Surrogate-model predictions

crystal, functional, remark, work of separation W_sep [J/m²]
P6_3/mmc Na3P (10-10) covered by P6_3/mmc Pm (0001), surrogate r²SCAN+rVV10, this method failed a lab check: work of separation, 1.02
CuPd (110)/ZnF2 (100) stack, surrogate r²SCAN+rVV10, "this method has passed no lab check, and failed one on pairs that react", 0.53
Pm-3m YZn(100) on Pmmn Ag3Sn(100), surrogate r²SCAN+rVV10, -, 2.29
P6_3/mmc La (0001) covered by I4/mmm HfH2 (101), surrogate r²SCAN+rVV10, -, 1.9
Pm-3m TiTc (100) covered by Fm-3m Cu (111), surrogate r²SCAN+rVV10, -, 3.51
P63/mmc AlTi4N3(0001) on Pnma Pt3Ge2(100), surrogate r²SCAN+rVV10, -, 4.8
P2_1/c Pd7Se2 (10-1) covered by I4/mcm Cr5B3 (101), surrogate r²SCAN+rVV10, -, 4.13
P-31c Ti3O (10-10) covered by P-3m1 ZrTe2 (0001), surrogate r²SCAN+rVV10, -, 1.84
Im-3m Cr(110) on Fm-3m HfO2(111), surrogate r²SCAN+rVV10, this method failed a lab check: work of separation, 1.76
Fm-3m ZrO2 (110) covered by Pm-3m Cu3Au (110), surrogate r²SCAN+rVV10, this method failed a lab check: work of separation, 1.87
Im-3m Fe(110) on R-3m B6P(0001), surrogate r²SCAN+rVV10, this method failed a lab check: work of separation, 3.95
R-3c Al2O3 (0001) covered by Fm-3m Ag (110), surrogate r²SCAN+rVV10, this method failed a lab check: work of separation, 1.16